Within ML-r2SCAN+rVV10, CaSiSe3 (P21/c) is found to have a shear modulus of 16 GPa.